Formula  Space group  Method  Predicted blueshift of the absorption onset from the bandgap [eV]
GePaF7  P21  ML-r²SCAN+rVV10 shifted to the HSE06 gap  0.118
triclinic SbMgNbO6  No. 2  ML-r²SCAN shifted to the HSE06 gap  0.332